Machine-learning estimates, not calculations

| Compound | Space group | System | Theory | Binding energy (EF = Ev + Eg/2, positive = bound) [eV] |
|---|---|---|---|---|
| monoclinic ZrO2 | P21/c, #14 | Y_{Zr}–Ba_{Zr} pair | surrogate HSE06 | -0.25 |